Estimated by a model fitted to DFT

Crystal, Space group, System, Functional, Result
zinc-blende ZnS, -, Ti_int with charge +1, estimated r2SCAN, long-range migration barrier 1.33 eV
BAs, F-43m, "migration of interstitial Pt, zinc-blende, charge +1", surrogate r2SCAN, activation energy for migration 1.25 eV
zinc-blende AlAs, -, N in interstitial configuration [-3], estimated r2SCAN, energy barrier for diffusion (excluding formation) 1.56 eV
Y3Al5O12, -, "Ru interstitial with charge +2, garnet", ML-estimated HSE06, hopping barrier for long-range diffusion 1.47 eV
HfO2, Pca21, "+2 state of diffusing Ru interstitials, polar orthorhombic", ML-r2SCAN, rate-limiting migration barrier 2.86 eV
Al, Fm-3m, "S on the Al site paired with a Al vacancy, fcc", ML-predicted r2SCAN, kinetic barrier to long-range diffusion 1.02 eV
SiC, -, "vacancy-assisted Bi on Si sites (with V_Si) in the +1 charge state, 3C", surrogate r2SCAN, long-range migration barrier 6.49 eV
ZnO, P63mc, "N in interstitial configuration [-3], wurtzite", estimated HSE06, migration enthalpy 1.68 eV
rutile titania, -, "vanadium interstitial migration, q=+3", ML-hybrid DFT (HSE06), migration barrier 1.06 eV
wurtzite AlN, -, Mn interstitial in charge state +3, ML-r2SCAN, rate-limiting migration barrier 2.22 eV
GaP, F-43m, "Si_i in charge state 0, zinc-blende", ML-predicted r2SCAN, rate-limiting migration barrier 0.76 eV
MoS2, P63/mmc, "migration of interstitial He, bulk 2H, charge +2", surrogate r2SCAN, long-range migration barrier 0.88 eV
C54 TiSi2, -, Be_Ti + V_Ti complex, ML-r2SCAN, kinetic barrier to long-range diffusion 3.26 eV
CdTe, -, "Ca_Cd–V_Cd complex in the -2 charge state, zinc-blende", surrogate HSE06, diffusion barrier 1.27 eV
HfSiO4, -, "Co(i) carrying total charge +2, zircon-type", ML-predicted r2SCAN, migration energy 0.51 eV
Ge, Fd-3m, "Sr substituting Ge and migrating via a Ge vacancy in charge state +2, diamond-cubic", ML-predicted r2SCAN, migration barrier 2.05 eV
Y2O3, Ia-3, "P migration by the vacancy mechanism, bixbyite, on O's site, paired with a vacancy of O, charge +1", ML-estimated r2SCAN, diffusion barrier 1.95 eV
WS2, -, "As in interstitial configuration carrying total charge -1, bulk 2H", surrogate r2SCAN, migration enthalpy 0.99 eV
zinc-blende ZnTe, -, "Si interstitial, q = 0", estimated r2SCAN, diffusion barrier 0.51 eV
C, Fd-3m, "+2 state of Si(i), diamond-cubic", ML-estimated r2SCAN, migration barrier 2.56 eV
"SiGe, ordered as zinc blende (the real alloy is random)", -, +2 state of Ni interstitial, ML-predicted r2SCAN, migration energy 0.62 eV
bixbyite In2O3, -, diffusing Pd interstitials with charge +4, estimated r2SCAN, long-range migration barrier 1.73 eV
fluorite-type NiSi2, -, Sc_Ni bound to a nearest-neighbour Ni vacancy, ML-r2SCAN, migration enthalpy 3.32 eV
BeO, P63mc, "tantalum migration by the interstitial mechanism, wurtzite, charge 0", ML-predicted HSE06, long-range migration barrier 1.76 eV
MgO, Fm-3m, "arsenic hopping via vacancies, rock-salt, on O's site, paired with a vacancy of O, charge +1", ML-predicted r2SCAN, energy barrier for diffusion (excluding formation) 3.2 eV
La2O3, -, "+1 state of Cl(O) diffusing via V(O), hexagonal", surrogate r2SCAN, migration enthalpy 2.62 eV
bixbyite Sc2O3, -, diffusing Pt interstitials in the +4 charge state, ML-estimated r2SCAN, migration barrier 2.25 eV
GeO2, P42/mnm, "migration of interstitial S, rutile, charge +2", ML-predicted HSE06, rate-limiting migration barrier 1.6 eV
Al2O3, C2/m, "interstitially diffusing Ta with charge +1, θ-phase", ML-estimated r2SCAN, activation energy for migration 1.05 eV
Si, Fd-3m, "Al migration by the interstitial mechanism, diamond-cubic, charge -1", ML-r2SCAN, migration barrier 1.03 eV
ZnSe, F-43m, "Cr migration by the interstitial mechanism, zinc-blende, charge +1", surrogate HSE06, kinetic barrier to long-range diffusion 0.43 eV
monoclinic ZrO2, -, "interstitial vanadium diffusion, q=+3", ML-DFT-HSE06, migration barrier 2.28 eV